crystal & symmetry & case & method & remark & defect formation energy of the 0 charge state for EF at the valence band edge [eV] \\
\hline
NaCaAs & P-62m, #189 & Ge-on-As substitution, in the growth that favours it most & ML-r²SCAN with HSE06 band edges & further charges may be stable & 0.72 \\
ZnGeO3 & C2/c, #15 & F-on-O substitution, in the growth that favours it most & ML-r²SCAN with HSE06 band edges & further charges may be stable & 1.40 \\
Mg2CdSe3 & Cc, #9 & Li-on-Cd substitution, in the growth that favours it most & ML-r²SCAN+rVV10 with HSE06 band edges & further charges may be stable & 1.22 \\
Ga2SiTe & I-42d & Si vacancy, in the growth that favours it most & ML-r²SCAN+rVV10 with HSE06 band edges & further charges may be stable & 2.27 \\
MgGeAsP & Cc, #9 & Li-on-Mg substitution, in the growth that favours it most & ML-r²SCAN with HSE06 band edges & further charges may be stable & 1.46 \\
gamma-MnP4 & - & As-on-P substitution, in the growth that favours it most & ML-r²SCAN with HSE06 band edges & further charges may be stable & 0.21 \\
Sr2ScGaO5 & Ima2 & N on O's site, in the growth that favours it most & ML-r²SCAN with HSE06 band edges & further charges may be stable & 2.26 \\
Al2GeTe2 & P3m1, #156 & Al interstitial, in the growth that favours it most & ML-r²SCAN with HSE06 band edges & further charges may be stable & 2.83 \\